According to ML-r2SCAN, the Cd$_3$Th$_2$YC$_6$ (100) surface (space group Amm2) has an E$_{surf}$ of 0.84 J m⁻².